Calculated results with some random noise added

compound & case & functional & neutral binding energy [eV] \\
\hline
ferroelectric orthorhombic HfO2 & Si_Hf substitution paired with an extra, interstitial O atom & approximate HSE06 & 0.76 \\